Learned estimates of DFT results:

Within ML-r²SCAN with HSE06's shift, germanium-tellurium-selenium glass (21 at.% Ge, 40 at.% Te and 39 at.% Se) (remark: a learned potential made the glass; this method failed a lab check) is found to have a predicted Tauc gap of 0.98 eV.
indium-antimony-tellurium glass (27 at.% In, 30 at.% Sb and 43 at.% Te) was studied in ML-r²SCAN with HSE06's shift (remark: a learned potential made the glass; this method failed a lab check), where its predicted Tauc gap equals 0.37 eV.
Si-Zn-P-O glass (cation ratio Si:Zn:P = 70:23:7) was studied in ML-r²SCAN with HSE06's shift (remark: a learned potential made the glass; this method failed a lab check), where its predicted Tauc gap equals 5.19 eV.
amorphous Ga18As14S68 was studied in ML-r²SCAN with HSE06's shift (remark: a learned potential made the glass; this method failed a lab check), where its predicted Tauc gap equals 2.07 eV.
Nb-Ta-Ti-O glass (cation ratio Nb:Ta:Ti = 67:26:7) was studied in ML-r²SCAN with HSE06's shift (remark: a learned potential made the glass; this method failed a lab check), where its predicted Tauc gap equals 4.19 eV.
Within ML-r²SCAN with HSE06's shift, Al27Ti12.7O48.8N11.4 glass (remark: a learned potential made the glass; this method failed a lab check) is found to have a predicted Tauc gap of 3.79 eV.
amorphous Al51Nb28Ni21 oxide was studied in ML-r²SCAN with HSE06's shift (remark: a learned potential made the glass; this method failed a lab check), where its predicted Tauc gap equals 4.31 eV.
Within ML-r²SCAN with HSE06's shift, Al-Zr-B-O glass (cation ratio Al:Zr:B = 46:29:25) (remark: a learned potential made the glass; this method failed a lab check) is found to have a predicted Tauc gap of 5.51 eV.
amorphous Si64B26Al10 oxynitride with 46% N was studied in ML-r²SCAN with HSE06's shift (remark: a learned potential made the glass; this method failed a lab check), where its predicted Tauc gap equals 5.19 eV.
amorphous Si74Y18Mg8 oxynitride with 25% N was studied in ML-r²SCAN with HSE06's shift (remark: a learned potential made the glass; this method failed a lab check), where its predicted Tauc gap equals 5.26 eV.
Within ML-r²SCAN with HSE06's shift, amorphous Zr34Te34Bi32 oxide (remark: a learned potential made the glass; this method failed a lab check) is found to have a predicted Tauc gap of 3.69 eV.
Within ML-r²SCAN with HSE06's shift, Si32.1Ca4.4O53.4N10.2 glass (remark: a learned potential made the glass; this method failed a lab check) is found to have a predicted Tauc gap of 5.96 eV.
Within ML-r²SCAN with HSE06's shift, Zr-Y-Hf-O glass (cation ratio Zr:Y:Hf = 58:25:17) (remark: a learned potential made the glass; this method failed a lab check) is found to have a predicted Tauc gap of 5.20 eV.
Within ML-r²SCAN with HSE06's shift, zinc-arsenic-antimony glass (16 at.% Zn, 31 at.% As and 53 at.% Sb) (remark: a learned potential made the glass; this method failed a lab check) is found to have a predicted Tauc gap of 0.37 eV.
amorphous Si52Se28Te20 was studied in ML-r²SCAN with HSE06's shift (remark: a learned potential made the glass; this method failed a lab check), where its predicted Tauc gap equals 1.53 eV.
Within ML-r²SCAN with HSE06's shift, amorphous Bi92Al8 oxynitride with 7% N (remark: a learned potential made the glass; this method failed a lab check) is found to have a predicted Tauc gap of 2.84 eV.
Within ML-r²SCAN with HSE06's shift, yttrium-silicon-selenium glass (56 at.% Y, 30 at.% Si and 14 at.% Se) (remark: a learned potential made the glass; this method failed a lab check) is found to have a predicted Tauc gap of 2.45 eV.
Within ML-r²SCAN with HSE06's shift, Hf-Al-La-O glass (cation ratio Hf:Al:La = 44:34:22) (remark: a learned potential made the glass; this method failed a lab check) is found to have a predicted Tauc gap of 5.71 eV.
Si30.4Ba5.8O58N5.7 glass was studied in ML-r²SCAN with HSE06's shift (remark: a learned potential made the glass; this method failed a lab check), where its predicted Tauc gap equals 5.94 eV.
Within ML-r²SCAN with HSE06's shift, amorphous Si69Mg31 oxide (remark: a learned potential made the glass; this method failed a lab check) is found to have a predicted Tauc gap of 6.28 eV.
titanium-silicon-selenium glass (34 at.% Ti, 35 at.% Si and 31 at.% Se) was studied in ML-r²SCAN with HSE06's shift (remark: a learned potential made the glass; this method failed a lab check), where its predicted Tauc gap equals 2.10 eV.
Within ML-r²SCAN with HSE06's shift, antimony-selenium-sulfur glass (43 at.% Sb, 20 at.% Se and 37 at.% S) (remark: a learned potential made the glass; this method failed a lab check) is found to have a predicted Tauc gap of 1.51 eV.
Bi-Si-Sr-O glass (cation ratio Bi:Si:Sr = 50:34:16) was studied in ML-r²SCAN with HSE06's shift (remark: a learned potential made the glass; this method failed a lab check), where its predicted Tauc gap equals 3.77 eV.
amorphous Hf60Al24C16 oxide was studied in ML-r²SCAN with HSE06's shift (remark: a learned potential made the glass; this method failed a lab check), where its predicted Tauc gap equals 5.46 eV.